Surrogate-model predictions

1. Pm$\bar{3}$m FeCo(110)/Fm$\bar{3}$m HfO$_2$(110) junction: estimated r²SCAN+rVV10 (remark: this method failed a lab check: work of separation) work of separation 1.61 J/m²
2. Mo$_2$N(101) (anti-anatase type)/Sr(001) interface: estimated r²SCAN+rVV10 (remark: this method has passed no lab check, and failed one on pairs that react) work of separation 2.37 J/m²
3. P2$_1$3 RhSi(100)/P$\bar{3}$m1 SiTe$_2$(10$\bar{1}$0) junction: estimated r²SCAN+rVV10 work of separation 1.23 J/m²
4. Fm$\bar{3}$m Cs$_2$GeF$_6$(110)/R$\bar{3}$ Ba$_2$BiSbO$_6$(01$\bar{1}$2) junction: estimated r²SCAN+rVV10 work of separation 0.47 J/m²
5. Immm Na$_2$PtO$_2$(001)/Fm$\bar{3}$m BaF$_2$(110) junction: estimated r²SCAN+rVV10 work of separation 1.15 J/m²
6. Fm$\bar{3}$m ZrB$_{12}$(100)/Fm$\bar{3}$m ThP(100) junction: estimated r²SCAN+rVV10 work of separation 2.38 J/m²
7. P63/mmc Ti3Al(0001) on R-3m PdCoO2(0001): estimated r²SCAN+rVV10 work of separation 6.59 J/m²
8. I4/mmm In(101)/Fm$\bar{3}$m Co$_2$FeAl(111) junction: estimated r²SCAN+rVV10 work of separation 2.63 J/m²
9. F$\bar{4}$3m BeSe(110)/R$\bar{3}$m Bi$_2$Se$_3$(0001) junction: estimated r²SCAN+rVV10 work of separation 0.21 J/m²
10. P6$_3$/mmc NiSb(10$\bar{1}$1)/Im$\bar{3}$m Li(110) junction: estimated r²SCAN+rVV10 work of separation 1.98 J/m²
11. Pm$\bar{3}$n Nb$_3$Au(111)/Fm$\bar{3}$m PbF$_2$(111) junction: estimated r²SCAN+rVV10 (remark: this method failed a lab check: work of separation) work of separation 1.85 J/m²
12. Si$_3$N$_4$(10$\bar{1}$0) (β-silicon nitride structure)/Fe(110) interface: estimated r²SCAN+rVV10 (remark: this method failed its lab check) work of separation 3.14 J/m²
13. C2/m TaAs$_2$(20$\bar{1}$)/Fm$\bar{3}$m Ni(111) junction: estimated r²SCAN+rVV10 work of separation 3.22 J/m²
14. Fd$\bar{3}$m LaRh$_2$(110)/P$\bar{4}$2$_1$m BaTe$_3$(001) junction: estimated r²SCAN+rVV10 (remark: this method failed a lab check: work of separation) work of separation 2.03 J/m²
15. Mo$_2$N(001) (anti-anatase type)/AgMg(110) interface: estimated r²SCAN+rVV10 (remark: this method has passed no lab check, and failed one on pairs that react) work of separation 2.23 J/m²
16. Immm LiC(101)/P$\bar{3}$m1 Sm$_2$O$_2$Se(01$\bar{1}$1) junction: estimated r²SCAN+rVV10 work of separation 0.81 J/m²
17. Cmce Ta$_3$I$_7$(001)/R$\bar{3}$m RbLaO$_2$(10$\bar{1}$4) junction: estimated r²SCAN+rVV10 work of separation 0.3 J/m²
18. P6$_3$/mmc Os(0001)/Pnma LaRhO$_3$(110) junction: estimated r²SCAN+rVV10 (remark: this method failed a lab check: work of separation) work of separation 2.67 J/m²
19. Im$\bar{3}$m Ta(111)/P$\bar{3}$m1 Nd$_2$O$_2$S(0001) junction: estimated r²SCAN+rVV10 (remark: this method failed a lab check: work of separation) work of separation 2.18 J/m²
20. F$\bar{4}$3m AlAs(100)/P4$_2$/nmc HfO$_2$(001) junction: estimated r²SCAN+rVV10 work of separation 1.44 J/m²
21. LaOBr(001) (matlockite type)/Mg(0001) interface: estimated r²SCAN+rVV10 (remark: this method failed a lab check: a work of adhesion's change between two substrates) work of separation 0.2 J/m²
22. P4/mbm Ta3B2(100) on P-4m2 InGaSb2(112) [zincblende (110)]: estimated r²SCAN+rVV10 (remark: this method failed a lab check: work of separation) work of separation 2.04 J/m²
23. Fd-3m YPt2(110) on P63/mmc Mo2GaC(0001): estimated r²SCAN+rVV10 work of separation 4.14 J/m²
24. Fd$\bar{3}$m TiW(100) [bcc (100)]/R$\bar{3}$m Ti$_8$C$_5$(0001) junction: estimated r²SCAN+rVV10 work of separation 4.79 J/m²